Approximate values from a learned model for possibly hypothetical materials

With ML-r2SCAN, we obtain for GaPt2ScY (space group P4/mmm) a shear modulus μ of 36 GPa.

Calculations on the a-SiO2/a-HfO2 interface with Bi–Nd oxide interlayer (cation ratio 75:25) with ML-r2SCAN (remark: a learned potential made the glass; this method failed a lab check; the HfO2 is largely crystalline) yield a threshold-voltage change (ΔVTH) of -0.69 V.

Calculations on CsKNaO4P (space group P213) (temperature: 300) with ML-r2SCAN yield a lattice contribution to the thermal conductivity at 300 K (directional average, single isotope per element, r2SCAN + BTE) of 0.8 W/(m K).

Calculations on SrF2·6H2O (space group P321) with ML-r²SCAN+rVV10 yield a formation energy of -1.5 eV per atom.

With ML-r²SCAN+rVV10 with HSE06 band edges, we obtain for cubic TiC(100) on an orthorhombic Bi2GeO5(100) substrate (remark: this method failed a lab check) an electron Schottky barrier of 1.0 eV.

With ML-HSE06, we obtain for N4NiWZr (space group P1) a predicted bandgap of 1.8 eV.

With ML-r²SCANh, we obtain for Ba3O4Zn (space group R-3c) a formation energy of -2.5 eV per atom.

Calculations on I4/mmm Ca2ZnN2(001) on P63mc BeO(0001)A with ML-r²SCAN+rVV10 (remark: this method failed a lab check) yield a work of separation of 1.7 J m⁻².

With ML-r²SCAN+U, we obtain for BiFe2CrSe6 (space group R3) a shear modulus μ of 27 GPa.

Calculations on Zr2Ni9Ge2Rh3 (space group Pm) with ML-r2SCAN yield a formation energy of -0.4 eV per atom.

With ML-r²SCAN+D4, we obtain for BeEr6S5 (space group C2/m) a B0 of 95 GPa.

With ML-r²SCAN+rVV10, we obtain for KVCl6 (space group C2/m) a hole effective mass of 1.7 m_0.

Calculations on C10H17NO3 (space group P21) with ML-r2SCAN yield a r2SCAN high-frequency relative permittivity of 2.4.

Calculations on Ca2PdSi3 (space group P6/mmm) with ML-r2SCAN yield a shear modulus μ of 50 GPa.

With ML-r²SCAN+rVV10, we obtain for a two-layer TaOCl2 slab (remark: this method failed a lab check) a work of separation of 0.23 J m⁻².

Calculations on VTaO5 (space group P212121) with ML-r2SCAN yield a shear modulus μ of 37 GPa.